Machine-learning estimates, not calculations

Within surrogate r2SCAN+rVV10, the Xe(110) [Fm-3m]/GaAs(100) [F-43m] interface is found to have an ideal work of separation of 0.17 J m-2.
the CoGe$_2$(110) [Cmce]/LaOBr(001) [P4/nmm] interface was studied in surrogate r2SCAN+rVV10 (remark: this method failed a lab check: work of separation), where its ideal work of separation equals 0.38 J m-2.
Within surrogate r2SCAN+rVV10, the BaTiO$_3$(010) [Amm2]/CuGaS$_2$(101) [I-42d] interface is found to have an ideal work of separation of 1.1 J m-2.
Within surrogate r2SCAN+rVV10, Pnma Cr3C(001) on Pnma NiGe(011) is found to have an ideal work of separation of 4.39 J m-2.
the La(0001) [P6$_3$/mmc]/GaPO$_4$(0001) [P3$_1$21] interface was studied in surrogate r2SCAN+rVV10 (remark: this method failed a lab check: work of separation), where its ideal work of separation equals 3.07 J m-2.
the Ni$_3$Ge(111) [Pm-3m]/In$_2$Ge$_2$O$_7$(010) [C2/m] interface was studied in surrogate r2SCAN+rVV10 (remark: this method failed a lab check: work of separation), where its ideal work of separation equals 1.51 J m-2.
the ZrN(100) [Fm-3m]/Ca(100) [Fm-3m] interface was studied in surrogate r2SCAN+rVV10, where its ideal work of separation equals 0.88 J m-2.
the Sr$_2$In$_2$O$_5$(100) [Ima2]/LiI(100) [Fm-3m] interface was studied in surrogate r2SCAN+rVV10, where its ideal work of separation equals 0.74 J m-2.